ML estimates (not simulated directly):

non-crystalline Nb₀.₆₂Si₀.₃₈O₂.₃₁ by ML-r²SCAN with HSE06's shift (remark: a learned potential made the glass; this method failed a lab check) → estimated Tauc band gap 4.42 eV
F-43m NiMnSb(111) on P-3m1 SrMg2Bi2(0001) by ML-r²SCAN+rVV10 with HSE06 band edges (remark: this method failed a lab check) → Schottky barrier to the conduction band 0.52 eV
non-crystalline SiCaBAlOxNy (Si:Ca:B:Al = 57:16:14:13, O:N = 72:28) by ML-r²SCAN+rVV10 (remark: a learned potential made the glass) → energy of formation ΔEf -2.45 eV per atom
ordered Mg₀.₅Cd₀.₅SnAs₂ [I4̄, no. 82] by ML-r²SCAN+rVV10 → hole mass 0.44 m₀